Approximate values from a learned model for possibly hypothetical materials:

With ML-r²SCAN+rVV10, we obtain for rutile IrO2(101)/hcp Er(0001) (remark: this method failed a lab check) a work of separation of 6.07 J/m².

Calculations on Pm-3m RbMnF3(100) on Fm-3m Rh(110) with ML-r²SCAN+rVV10 (remark: this method failed a lab check) yield a work of separation of 1.34 J/m².

Calculations on hexagonal YB2(10-10)/γ′-Cu3Al(001) with ML-r²SCAN+rVV10 (remark: this method failed a lab check) yield a work of separation of 3.75 J/m².

With ML-r²SCAN+rVV10, we obtain for fcc Co(111)/cubic Ge(110), coincidence cell 2 (remark: this method failed a lab check) a work of separation of 2.87 J/m².

With ML-r²SCAN+rVV10, we obtain for Pm-3m VRh3(111) on P63/mmc Tb(0001) (remark: this method failed a lab check) a work of separation of 4.07 J/m².

Calculations on orthorhombic SrGd2O4(100)/cubic AlP(110) with ML-r²SCAN+rVV10 (remark: this method failed a lab check) yield a work of separation of 1.04 J/m².

With ML-r²SCAN+rVV10, we obtain for tetragonal PdHg(111)/cubic Cs2TeCl6(110) (remark: this method failed a lab check) a work of separation of 0.41 J/m².

Calculations on cubic RbCl(100)/hexagonal TiSe(10-10), coincidence cell 2 with ML-r²SCAN+rVV10 (remark: this method failed a lab check) yield a work of separation of 0.25 J/m².

With ML-r²SCAN+rVV10, we obtain for I4/mmm Ba3In2O6(001) on P21/m In6S7(101) (remark: this method failed a lab check) a work of separation of 0.72 J/m².

With ML-r²SCAN+rVV10, we obtain for tetragonal Si3Ge(112) [diamond structure (110)]/rhombohedral RbHoS2(0001) (remark: this method failed a lab check) a work of separation of 0.35 J/m².

Calculations on tetragonal AlInAs2(100) [zincblende (110)]/tetragonal PbF4(001) with ML-r²SCAN+rVV10 (remark: this method failed a lab check) yield a work of separation of 3.21 J/m².

Calculations on cubic CsPbBr3(100)/rhombohedral Al2O3(01-12), coincidence cell 2 with ML-r²SCAN+rVV10 (remark: this method failed a lab check) yield a work of separation of 0.67 J/m².

With ML-r²SCAN+rVV10, we obtain for anti-bixbyite Mg3P2(110)/cubic CaSe(100) (remark: this method failed a lab check) a work of separation of 0.61 J/m².

Calculations on Cmcm HfTe5(010) on I4/m Ti4O5(001) with ML-r²SCAN+rVV10 (remark: this method failed a lab check) yield a work of separation of 1.03 J/m².

Calculations on cubic RbF(100)/fcc Co(100) with ML-r²SCAN+rVV10 (remark: this method failed a lab check) yield a work of separation of 0.54 J/m².

With ML-r²SCAN+rVV10, we obtain for hexagonal Ti(0001)/TiO2(100) (P42/mnm) (remark: this method failed a lab check) a work of separation of 3.40 J/m².

Calculations on I-4 Cu2ZnSnSe4(100) on P-31m CaSb2O6(10-12) with ML-r²SCAN+rVV10 (remark: this method failed a lab check) yield a work of separation of 0.65 J/m².

Calculations on rock-salt MgO(100)/orthorhombic CaSO4(010) with ML-r²SCAN+rVV10 (remark: this method failed a lab check) yield a work of separation of 0.42 J/m².

Calculations on tetragonal Ta5Si3(110)/cubic GaAs(100) with ML-r²SCAN+rVV10 (remark: this method failed a lab check) yield a work of separation of 3.13 J/m².

Calculations on cubic Ni3Ge(110)/tetragonal BaS3(101) with ML-r²SCAN+rVV10 (remark: this method failed a lab check) yield a work of separation of 2.64 J/m².

With ML-r²SCAN+rVV10, we obtain for fluorite-type NiSi2(111)/orthorhombic TiSi(001) (remark: this method failed a lab check) a work of separation of 2.37 J/m².

With ML-r²SCAN+rVV10, we obtain for cubic LaMg(100)/tetragonal Bi2O2Se(103) (remark: this method failed a lab check) a work of separation of 2.93 J/m².

Calculations on R-3c AlF3(11-20) on Fm-3m NiSi2(110) with ML-r²SCAN+rVV10 (remark: this method failed a lab check) yield a work of separation of 0.60 J/m².

With ML-r²SCAN+rVV10, we obtain for orthorhombic ZrTe5(010)/cubic Ba2MgWO6(100) (remark: this method failed a lab check) a work of separation of 0.36 J/m².

Calculations on Fd-3m HfMo2(110) on Pm-3m BaSnO3(100) with ML-r²SCAN+rVV10 (remark: this method failed a lab check) yield a work of separation of 3.76 J/m².

Calculations on cubic ZrO2(110)/tetragonal PdS(101), coincidence cell 2 with ML-r²SCAN+rVV10 (remark: this method failed a lab check) yield a work of separation of 1.08 J/m².

Calculations on tetragonal Ca2ZnN2(001)/tetragonal HfO2(101) with ML-r²SCAN+rVV10 (remark: this method failed a lab check) yield a work of separation of 1.05 J/m².

With ML-r²SCAN+rVV10, we obtain for FeB-type ZrGe(110)/orthorhombic V2MoO8(010) (remark: this method failed a lab check) a work of separation of 2.72 J/m².

Calculations on hexagonal TaSi2(0001)/perovskite CaSnO3(001), coincidence cell 3 with ML-r²SCAN+rVV10 (remark: this method failed a lab check) yield a work of separation of 2.63 J/m².

With ML-r²SCAN+rVV10, we obtain for Fm-3m Al(100) on Fm-3m NiSi2(110) (remark: this method failed a lab check) a work of separation of 2.03 J/m².

With ML-r²SCAN+rVV10, we obtain for hexagonal CuAlO2(10-10)/Ruddlesden-Popper Ca3Ti2O7(100) (remark: this method failed a lab check) a work of separation of 0.70 J/m².

Calculations on trigonal Ta2C(01-11)/fluorite-type HgF2(110) with ML-r²SCAN+rVV10 (remark: this method failed a lab check) yield a work of separation of 3.94 J/m².